Estimates from a network trained on simulations for real and hypothetical materials

Compound  Space group  System  Functional  Remark  Result
TlGaS3  No. 36  S on the Ga site (S_{Ga}), defect formation energy minimized over growth conditions  ML-r2SCAN+rVV10 with HSE06 band edges  further charges may be stable  defect formation energy with E_F halfway between the VBM and CBM 1.2 eV
Ag2SiS3  No. 44  Al substituting for Si (Al_{Si}), defect formation energy minimized over growth conditions  ML-r2SCAN with HSE06 band edges  further charges may be stable  defect formation energy with E_F halfway between the VBM and CBM 0.0 eV
Be2Cd3Ge5As10  No. 4  native As interstitial (As_{i}), defect formation energy minimized over growth conditions  ML-r2SCAN with HSE06 band edges  further charges may be stable  defect formation energy with E_F halfway between the VBM and CBM 2.6 eV
Bi2O3  P21/c  Cl on O's site, in the growth that favours it most  ML-r2SCAN with HSE06 band edges  further charges may be stable  defect formation energy with E_F halfway between the VBM and CBM 1.4 eV
NaAlTeS  No. 9  native S interstitial (S_{i}), defect formation energy minimized over growth conditions  ML-r2SCAN+rVV10 with HSE06 band edges  further charges may be stable  defect formation energy with E_F halfway between the VBM and CBM 1.3 eV
Ga4SnO7  No. 31  native Sn interstitial (Sn_{i}), defect formation energy minimized over growth conditions  ML-r2SCAN with HSE06 band edges  further charges may be stable  defect formation energy with E_F halfway between the VBM and CBM 1.5 eV
SiSe2  No. 14  missing Se atom (v_{Se}), defect formation energy minimized over growth conditions  ML-r2SCAN with HSE06 band edges  further charges may be stable  defect formation energy with E_F halfway between the VBM and CBM 1.3 eV
HfSnS3  No. 62  Au substituting for Hf (Au_{Hf})  an ML model of the study of a defect (r2SCAN, against HSE06's band edges, with one trapped carrier's self-interaction removed)  further charges may be stable  formation energy of the defect with the Fermi level at mid-gap, under growth conditions that favour it 1.5 eV
InCrBr3  P21/c  interstitial Cr, in the growth that favours it most  ML-r2SCAN+rVV10 with HSE06 band edges  further charges may be stable  defect formation energy with E_F halfway between the VBM and CBM 1.9 eV
BaAl4Te7  Pmn21  B on Al's site  an ML model of the study of a defect (r2SCAN+rVV10, against HSE06's band edges, with one trapped carrier's self-interaction removed)  further charges may be stable  formation energy of the defect with the Fermi level at mid-gap, under growth conditions that favour it 0.9 eV
NaCuS  Pnma  Cu vacancy, in the growth that favours it most  ML-r2SCAN with HSE06 band edges  further charges may be stable  defect formation energy with E_F halfway between the VBM and CBM 0.6 eV
V3Ga3WO15  No. 98  missing O atom (Va_{O}), defect formation energy minimized over growth conditions  ML-r2SCAN with HSE06 band edges  further charges may be stable  defect formation energy with E_F halfway between the VBM and CBM -0.1 eV